According to ML-r2SCAN+rVV10 with HSE06 band edges, Tl(0001) on YPO4(100) (zircon structure) has a Schottky barrier to the conduction band of 3.1 eV.
According to ML-RPBE, the (100) surface of V2Ti2O (P4/mmm) has a DFT-RPBE adsorption energy E_ads of H of -0.8 eV.
At the ML-r2SCAN+D3 level, amorphous Sb–Te (31 at.% Sb and 69 at.% Te) (remark: a learned potential made the glass) shows a predicted E_gap (excl. tail states) of 0.9 eV.
According to ML-r²SCAN, MgCdSnO4 (C2) has an ion-clamped dielectric constant (r²SCAN) of 3.9.
According to ML-HSE06 with spin–orbit coupling, In0.125Al0.875As0.375P0.625/GaAs grown on GaAs(001) (remark: this method failed a lab check) has a ΔEv (In0.125Al0.875As0.375P0.625 relative to GaAs) of -0.7 eV.
At the ML-r²SCAN level, Bi2OS2 (Pnma, #62) shows a clamped-ion dielectric permittivity ε(∞) of 10.
At the ML-r²SCAN level, a (11-2)-oriented surface of Au-Cu compound AuCu (P-1, #2) shows a surface energy of 1.1 J/m2.
At the ML-r2SCAN+rVV10, quasi-harmonic to first order level, Zr10Zn3Sn3 (P-62m) shows an αV/3 at 300 K (r2SCAN) of 8 ppm/°C.
According to ML-r²SCAN, the Ba-Pd-Au compound Ba2PdAu (P2_1/m, #11) has a plasma frequency of 3.6 eV.
At the ML-r²SCAN level, a-Al2O3 with a Ba3Cd metal gate (remark: a learned potential made the glass) shows an unrelaxed work of separation of 2.4 J/m2.
According to ML-HSE, Sc3B4O (P6_3/mmc, #194) has a formation enthalpy of -1.5 eV per atom.
According to ML-r²SCAN, a (10-11)-oriented surface of Er-Ru-Al compound ErRu2Al (P6_3/mmc, #194) has a surface energy of 1.8 J/m2.
According to ML-r²SCAN, YScB12 (yttrium scandium boride) (C2/m, #12) has a formation enthalpy of -0.4 eV per atom.
At the ML-r²SCAN level, Y12Zn9Co4MoRu2 (I4, #79) shows a rigidity modulus of 36 GPa.
According to ML-r2SCAN on a learned potential's paths, O diffusion via vacancies in Gd2O2S (Pnnm, #58) (ion charge: -2, path: the easiest) has an activation energy for migration of 0.8 eV.
According to ML-r2SCAN+rVV10 with HSE06 band edges, monolayer SnSe2 on Mg(0001) (remark: this method failed a lab check) has a Schottky barrier to the conduction band of 0.1 eV.